Output of a DFT surrogate (not simulated directly):

Compound & Functional & Remark & Effective work function [eV] \\
\hline
GaTi on amorphous HfO2 & ML-DFT-r2SCAN & a learned potential made the glass; this method failed a lab check & 3.78 \\
crystalline PdAu deposited on a-HfSiO$_{4}$, interfacial oxygen 2 nm⁻² & ML-DFT-r2SCAN & a learned potential made the glass; this method failed a lab check & 6.06 \\
LaZr deposited on a-Al$_{2}$O$_{3}$ & ML-DFT-r2SCAN & a learned potential made the glass; this method failed a lab check & 3.43 \\
Bi3Ni on amorphous HfO2 & ML-DFT-r2SCAN & a learned potential made the glass; this method failed a lab check & 4.43 \\
crystalline Ag$_{3}$Pt deposited on a-HfSiO$_{4}$, interfacial oxygen 2 nm⁻² & ML-DFT-r2SCAN & a learned potential made the glass; this method failed a lab check & 5.67 \\
Al$_{3}$Ni deposited on a-Al$_{2}$O$_{3}$, interfacial oxygen 2 nm⁻² & ML-DFT-r2SCAN & a learned potential made the glass; this method failed a lab check & 3.65 \\
largely disordered CoY deposited on a-Al$_{2}$O$_{3}$, interfacial oxygen 2 nm⁻² & ML-DFT-r2SCAN & a learned potential made the glass; this method failed a lab check & 3.18 \\
largely disordered GaTi deposited on a-ZrO$_{2}$ & ML-DFT-r2SCAN & a learned potential made the glass; this method failed a lab check & 3.81 \\
CoNb on amorphous HfO2 & ML-DFT-r2SCAN & a learned potential made the glass; this method failed a lab check & 3.82 \\
Ir$_{3}$Rh deposited on a-HfO$_{2}$ & ML-DFT-r2SCAN & a learned potential made the glass; this method failed a lab check & 4.75 \\
crystalline W$_{3}$TiN$_{4}$ deposited on a-HfO$_{2}$ & ML-DFT-r2SCAN & a learned potential made the glass; this method failed a lab check & 4.21 \\
largely disordered Sc$_{3}$Al deposited on a-Al$_{2}$O$_{3}$ & ML-DFT-r2SCAN & a learned potential made the glass; this method failed a lab check & 3.36 \\
crystalline Ni3W on amorphous HfO2 with 7 O/nm² between them & ML-DFT-r2SCAN & a learned potential made the glass; this method failed a lab check & 5.03 \\
BaTa deposited on a-ZrO$_{2}$ & ML-DFT-r2SCAN & a learned potential made the glass; this method failed a lab check & 3.53 \\
CrTi deposited on a-Al$_{2}$O$_{3}$ & ML-DFT-r2SCAN & a learned potential made the glass; this method failed a lab check & 3.69 \\
Pb3Zn on amorphous SiO2 & ML-DFT-r2SCAN & a learned potential made the glass; this method failed a lab check & 3.93 \\
crystalline LuCa deposited on a-ZrO$_{2}$ & ML-DFT-r2SCAN & a learned potential made the glass; this method failed a lab check & 3.47 \\
Sb$_{3}$Tc deposited on a-SiO$_{2}$ & ML-DFT-r2SCAN & a learned potential made the glass; this method failed a lab check & 4.41 \\
crystalline GaN deposited on a-HfO$_{2}$ & ML-DFT-r2SCAN & a learned potential made the glass; this method failed a lab check & 4.14 \\
crystalline Mo$_{3}$Ru deposited on a-HfO$_{2}$ & ML-DFT-r2SCAN & a learned potential made the glass; this method failed a lab check & 4.09 \\
Ir$_{3}$Ni deposited on a-HfSiO$_{4}$ & ML-DFT-r2SCAN & a learned potential made the glass; this method failed a lab check & 5.01 \\
crystalline ZrWC$_{2}$ deposited on a-HfSiO$_{4}$ & ML-DFT-r2SCAN & a learned potential made the glass; this method failed a lab check & 4.25 \\
SnZr on amorphous Al2O3 & ML-DFT-r2SCAN & a learned potential made the glass; this method failed a lab check & 3.98 \\
Co$_{3}$Ba deposited on a-SiO$_{2}$ & ML-DFT-r2SCAN & a learned potential made the glass; this method failed a lab check & 2.89 \\
crystalline HfNb on amorphous ZrO2 with 7 O/nm² between them & ML-DFT-r2SCAN & a learned potential made the glass; this method failed a lab check & 3.55 \\
crystalline MoRu deposited on a-HfSiO$_{4}$ & ML-DFT-r2SCAN & a learned potential made the glass; this method failed a lab check & 4.46 \\
CdTa deposited on a-Al$_{2}$O$_{3}$ & ML-DFT-r2SCAN & a learned potential made the glass; this method failed a lab check & 3.84 \\
crystalline Ti$_{3}$Au deposited on a-ZrO$_{2}$ & ML-DFT-r2SCAN & a learned potential made the glass; this method failed a lab check & 3.69 \\
Tl$_{3}$Ni deposited on a-HfO$_{2}$, interfacial oxygen 4.5 nm⁻² & ML-DFT-r2SCAN & a learned potential made the glass; this method failed a lab check & 4.79 \\
crystalline MoAlC2 on amorphous Al2O3 & ML-DFT-r2SCAN & a learned potential made the glass; this method failed a lab check & 3.76 \\
Re$_{3}$Ag deposited on a-Al$_{2}$O$_{3}$ & ML-DFT-r2SCAN & a learned potential made the glass; this method failed a lab check & 4.13 \\
La$_{3}$Co deposited on a-ZrO$_{2}$ & ML-DFT-r2SCAN & a learned potential made the glass; this method failed a lab check & 3.57 \\